# Approximate values from a learned model for known or invented materials (not first-principles results)

At the ML-r2SCAN+rVV10 level, Hg₃GeO₂F₆ [P3̄m1] shows a m_e* along c of 0.59 mₑ.
According to ML-r2SCAN+rVV10, LuBi₃O₄F₄ [P1̄] has a m_e* along c of 0.62 mₑ.